These calculated values have been blurred a little, so none is exact.

Approximate r²SCAN predicts the complex binding energy (positive if bound) for (P$_{S}$-V$_{Mo}$)$^{-1}$ formed from P$_{S}^{-1}$ + V$_{Mo}^{0}$ for P on S's site next to a vacancy of Mo in 2H-MoS2 (P63/mmc) (remark: P_S–v_Mo(-1) can rearrange into a lower defect; P_S–v_Mo can rearrange into a lower defect) to be about 1.16 eV.
For the complex binding energy (positive if bound) for (Ga$_{Hf}$-La$_{Hf}$)$^{0}$ formed from Ga$_{Hf}^{0}$ + La$_{Hf}^{0}$ of La on the Hf site neighboring Ga on the Hf site in ordered Hf$_{0.5}$Zr$_{0.5}$O$_{2}$ (Pc, #7, compositionally ordered alloy) (remark: the host may rearrange around Ga_Hf–La_Hf(0)), approximate PBE0 yields about 1.30 eV.
Turning to F on the O site neighboring Al on the Si site in zircon-type hafnium orthosilicate (remark: Al_Si–F_O(-2) has rearranged away from the named sites; the host may rearrange around Al_Si–F_O(-2); the host may rearrange around F_O(-1)), the approximate HSE06 complex binding energy (positive if bound) for (Al$_{Si}$-F$_{O}$)$^{-2}$ formed from Al$_{Si}^{-1}$ + F$_{O}^{-1}$ amounts to -0.78 eV.
Turning to Ge on the Ga site neighboring Be on the Ga site in β-gallium(III) oxide, the approximate HSE06 complex binding energy (positive if bound) for E$_{F}$ at the CBM amounts to 0.1 eV.
The complex binding energy (positive if bound) for (Mg$_{B}$-Si$_{B}$)$^{-2}$ formed from Mg$_{B}^{-1}$ + Si$_{B}^{-1}$ for Si on the B site neighboring Mg on the B site in h-boron nitride (P6$_{3}$/mmc, #194) (remark: the host may rearrange around Mg_B–Si_B(-2)), according to approximate HSE06, is about 0.85 eV.
Question: For an O-site vacancy neighboring Mg on the Al site in rhombohedral LAO, what is the complex binding energy (positive if bound) for (Mg$_{Al}$-V$_{O}$)$^{+1}$ formed from Mg$_{Al}^{-1}$ + V$_{O}^{+2}$ in approximate PBE0? Answer: about 0.10 eV.
In this work, the complex binding energy (positive if bound) for (V$_{As}$-H$_{i}$)$^{+1}$ formed from V$_{As}^{+1}$ + H$_{i}^{0}$ for H at an interstitial site neighboring an As-site vacancy in cubic boron arsenide (remark: v_As–H_i can rearrange into a lower defect; v_As(+1) can rearrange into a lower defect) at the approximate HSE06 level is 3.44 eV.
The complex binding energy (positive if bound) for (C$_{Si}$-Hf$_{Si}$)$^{0}$ formed from C$_{Si}^{0}$ + Hf$_{Si}^{0}$ obtained with approximate r²SCAN for Hf on the Si site neighboring C on the Si site in β-silicon nitride (P6$_{3}$/m, #176) is about 0.67 eV.
For H at an interstitial site neighboring antisite N on the B sublattice in h-boron nitride (P6$_{3}$/mmc, #194) (remark: the host may rearrange around N_B–H_i(-1)), approximate HSE06 gives the complex binding energy (positive if bound) for (N$_{B}$-H$_{i}$)$^{-1}$ formed from N$_{B}^{0}$ + H$_{i}^{-1}$ as about 0.93 eV.
As for a Hf-site vacancy neighboring F on the O site in hafnia (Pca2$_{1}$, #29) (remark: F_O–v_Hf(-5) may not be converged; F_O–v_Hf can rearrange into a lower defect; v_Hf(-4) may not be converged; v_Hf can rearrange into a lower defect), the complex binding energy (positive if bound) for (F$_{O}$-V$_{Hf}$)$^{-5}$ formed from F$_{O}^{-1}$ + V$_{Hf}^{-4}$ with approximate r²SCAN comes out at about 0.40 eV.
Evaluating the complex binding energy (positive if bound) for (Al$_{Si}$-N$_{O}$)$^{-1}$ formed from Al$_{Si}^{-1}$ + N$_{O}^{0}$ for Al on Si's site next to N on O's site in Si2N2O (Cmc21) with approximate r²SCAN gives about -0.37 eV.
Question: For La on the Zr site neighboring La on the Zr site in ordered Hf$_{0.5}$Zr$_{0.5}$O$_{2}$ (Pc, #7, compositionally ordered alloy) (remark: La_Zr–La_Zr(+1) has rearranged away from the named sites; the host may rearrange around La_Zr–La_Zr(+1); a lower state of La_Zr–La_Zr(+1) may be missing; the host may rearrange around La_Zr(+1)), what is the complex binding energy (positive if bound) for (La$_{Zr}$-La$_{Zr}$)$^{+1}$ formed from La$_{Zr}^{0}$ + La$_{Zr}^{+1}$ in approximate HSE06? Answer: about 1.07 eV.
In approximate r²SCAN, the complex binding energy (positive if bound) for (N$_{O}$-S$_{O}$)$^{+2}$ formed from N$_{O}^{+1}$ + S$_{O}^{+1}$ associated with S on the O site neighboring N on the O site in alpha-quartz silicon dioxide (P3$_{2}$21, #154) (remark: the host may rearrange around N_O–S_O(+2)) is 1.0 eV.
